Mn-Mg-Ag-In compound MnMgAg2In2 (P-3m1, no. 164); ML-r²SCAN; lowest Drude plasma frequency 5.17 eV
Au2Zr2GeSiAs2 (P-4m2, no. 115); ML-r²SCAN; reflectivity at the dip 48.6 %
KGdO2 (potassium gadolinium oxide) (R-3m, no. 166); ML-r²SCAN; mean phonon frequency 243 cm⁻¹
Zr-Fe-Cu-Au compound ZrFeCu2Au8 (Cmce, no. 64); ML-r²SCAN; A^U 0.81
K6H5I (P1); ML-r²SCAN shifted to the HSE06 gap; direct optical absorption coefficient α at λ = 589 nm 0.0 per μm
GaP (110) (F-43m)/Ba2MgWO6 (110) (Fm-3m) stack; ML-r²SCAN+rVV10 with HSE06 band edges; Ec(film) - Ec(substrate) 0.97 eV
TiN (100) (Fm-3m)/HfH2 (101) (I4/mmm) interface; ML-r²SCAN+rVV10; CPD -0.95 eV
Ru-Rh-Pt compound RuRh4Pt4 (I4/mmm, no. 139); ML-r²SCAN; longitudinal wave speed cL 5.22 km s⁻¹
TiO4C (P-1, no. 2); ML-r²SCAN shifted to the HSE06 gap + spin-orbit coupling; direct optical absorption coefficient α at λ = 589 nm 0.0 per μm
Rh-Ir-In compound Rh3IrIn4 (P4/mmm, no. 123); ML-r²SCAN; inverse volume compressibility 178 GPa
Ti4Ta4C5Se4 (P-3m1, no. 164); ML-r²SCAN+rVV10; spectral reflectance R(λ) at 450 nm 37.0 %
Ba2ThHf6O16 (barium thorium hafnium oxide) (R-3, no. 148); ML-r²SCAN shifted to the HSE06 gap; limiting efficiency of a 0.5-micrometre-thick solar cell based on the direct absorption spectrum 0.0 %
Y-Ga-Al compound Y2GaAl2 (C2/m, no. 12); ML-r²SCAN; r.m.s. Fermi speed 3.55 ×10⁵ m/s
CuAlOSe (Cc); ML-r²SCAN shifted to the HSE06 gap; Δn at 589 nm 0.170
Ba-Sc-Zn-Cu compound Ba2Sc2Zn16Cu5 (Cm, no. 8); ML-r²SCAN; r.m.s. Fermi speed 4.41 ×10⁵ m/s
NiSi (011) (Pnma)/FeF2 (101) (P4_2/mnm) interface; ML-r²SCAN+rVV10; shortest distance across the interface 1.71 Å